## Li2AlO4Y(100) (P21/c), from the bulk band edges
ML-r²SCAN results
E_vac − E_VBM: 6.08 eV

## Na3BiSe3 (I-43m), (110) surface, from the bulk band edges
ML-HSE results
E_vac − E_VBM: 5.35 eV

## BaGeO3 (barium germanate) (P21/c), (001) face, from the bulk band edges
ML-HSE results
E_vac − E_VBM: 6.48 eV

## Mo2VS4(110) (C2/c), from the bulk band edges
ML-r²SCAN results
E_vac − E_VBM: 4.94 eV

## MnHfO4 (Cmcm), (110) surface, from the bulk band edges
ML-HSE results
E_vac − E_VBM: 8.76 eV

## Hg2Sb2O2Se3(010) (C2/m), from the bulk band edges
ML-HSE results
E_vac − E_VBM: 5.38 eV

## Ga2Nd2SrO7(110) (P1), from the bulk band edges
ML-HSE results
remark: 4f levels left out
E_vac − E_VBM: 6.58 eV

## TiPtF6(100) (Fm-3m), from the bulk band edges
ML-HSE results
E_vac − E_VBM: 8.55 eV

## CrBiO4F(001) (C2/m), from the bulk band edges
ML-HSE results
E_vac − E_VBM: 9.02 eV

## MgBaSbF(001) (P4/nmm), from the bulk band edges
ML-HSE results
E_vac − E_VBM: 3.19 eV

## Tl2Zn(TaO4)2·6H2O(10-1) (P21/c), from the bulk band edges
ML-HSE results
E_vac − E_VBM: 6.97 eV

## SnCaSrPF3(11-1) (P1), from the bulk band edges
ML-r²SCAN results
E_vac − E_VBM: 3.83 eV

## TiInSbO6(10-12) (P-31c), from the bulk band edges
ML-r²SCAN results
E_vac − E_VBM: 8.00 eV

## MoNa2O3S(11-2) (C2/m), from the bulk band edges
ML-HSE results
E_vac − E_VBM: 6.64 eV

## Sb2P4O13(110) (C2/c), from the bulk band edges
ML-HSE results
E_vac − E_VBM: 8.51 eV

## BiBa3P(10-10) (P63/mmc), from the bulk band edges
ML-r2SCAN+rVV10 results
E_vac − E_VBM: 3.11 eV

## Cs2RbCoC6N6(010) (P21/c), from the bulk band edges
ML-HSE results
E_vac − E_VBM: 8.78 eV

## Al4Mn5CaB2O18(001) (P21/c), from the bulk band edges
ML-r2SCAN+U results
E_vac − E_VBM: 6.07 eV

## Ca2PdO4 (Cmmm), (201) surface, from the bulk band edges
ML-r²SCAN results
E_vac − E_VBM: 4.84 eV

## RaPdSe2F7 (P-1), (10-1) surface, from the bulk band edges
ML-HSE results
E_vac − E_VBM: 7.26 eV

## Hf2Sn4Nb2O13 (P1), (13-4) surface, from the bulk band edges
ML-r²SCAN results
E_vac − E_VBM: 5.45 eV

## Ba9Ge4O(310) (I4/m), from the bulk band edges
ML-HSE results
E_vac − E_VBM: 2.22 eV

## Sn2Ge (P42/ncm), (001) surface, from the bulk band edges
ML-HSE results
E_vac − E_VBM: 4.65 eV

## VCaP3O9(001) (P4/n), from the bulk band edges
ML-HSE results
E_vac − E_VBM: 5.72 eV

## VHfO4(110) (I41md), from the bulk band edges
ML-HSE results
E_vac − E_VBM: 7.40 eV

## Y7GeW8O32(001) (P1), from the bulk band edges
ML-HSE results
E_vac − E_VBM: 5.38 eV

## Te2O5 (ditellurium pentoxide) (P21), (100) face, from the bulk band edges
ML-r²SCAN results
E_vac − E_VBM: 8.59 eV

## MgH2P2O7(112) (C2/c), from the bulk band edges
ML-r²SCAN results
E_vac − E_VBM: 8.66 eV

## BaKSb(110) (F-43m), from the bulk band edges
ML-HSE results
E_vac − E_VBM: 3.47 eV

## GaCoH12C16NO4(010) (P-1), from the bulk band edges
ML-HSE results
E_vac − E_VBM: 5.85 eV

## Be3Cd4SiAg2S10(11-3) (P-1), from the bulk band edges
ML-HSE results
E_vac − E_VBM: 6.63 eV

## Al2CaSe2S2(010) (Ama2), from the bulk band edges
ML-HSE results
E_vac − E_VBM: 5.61 eV